a Ba2CaTeO6(1 0 0) slab (Fm-3m, No. 225) was studied in ML-r2SCAN, where its directionally averaged tensile surface stress equals 1.1 N/m.